Approximate values: calculated results with some random noise added.

In the case of Pt interstitial migration in tetragonal germanium oxide (GeO2) (P4_2/mnm, no. 136, rutile, q=+2), the migration barrier (along [0 0 1]) from approximate HSE is 1.49 eV.
In this work, the binding energy (positive if they attract) (between neutral defects) for a Mg–Mg defect pair (Mg_B–Mg_B) in cubic boron nitride (BN) (F-43m, no. 216) at the approximate HSE level is 0.83 eV.
Question: For a Si–O defect pair (Si_Ga–O_i) in beta-gallia, what is the transition level above valence band (+1/-1) in approximate PBE0? Answer: about 3.6 eV.
Approximate r2SCAN+rVV10 with HSE06 band edges hole barrier from the lower sheet into the upper for monolayer ZrS3 stacked on monolayer GeI2 (remark: this method failed a lab check: barrier for holes): 0.1 eV.
For the segregation energy from the bulk of Ga for Si in plane 3 (site 1, with 2 Ge and 2 Si as neighbours) at a contact of amorphous Ti0.50(Si,Ge)0.50 on Si0.5Ge0.5, sample 3, approximate r2SCAN (VASP, relaxed) yields about -0.38 eV.
With approximate r²SCAN, the transition level above valence band (+2/+1) for an Au–Mn defect pair (Au_Si–Mn_i) in elemental silicon (Si) (remark: Au_Si–Mn_i(+2) may not be converged; at or just beyond a band edge in HSE06) is about -0.60 eV.
For vacancy-mediated Ti diffusion on the Y sublattice in rhombohedral yttrium oxide fluoride (YOF) (R-3m, no. 166, rhombohedral, q=-2) (remark: In r2SCAN the search met a form with two or more host atoms on other elements' sites, 2.3 eV under the path's top; The lowest form's or the saddle's largest moves, in the smaller cell and then in HSE06, add up to over 0.8 Å, so HSE06's value is less sure), the migration barrier (within the (0 0 1) plane) at the approximate HSE level of theory is 3.43 eV.
Entry for the Ba0.5Pb0.5TiO3/BaSnO3 interface on PrScO3(001): approximate dielectric-dependent hybrid with spin–orbit coupling hole barrier from the first layer into the second = 1.07 eV.
The approximate r²SCAN functional places the transition level above valence band (0/-1) for an As–Cd defect pair (As_N–Cd_Ga) in gallium(III) nitride (GaN) (remark: As_N–Cd_Ga can rearrange into a lower defect) at about 1.08 eV.
Turning to a-Ni0.50Si0.50/Si (contact sample 4, dopant: Se_Si, plane 2, site 2, NN: 4 Si), the approximate r2SCAN (Ansatz, on VASP's structure) segregation energy from the bulk amounts to about -1.34 eV.
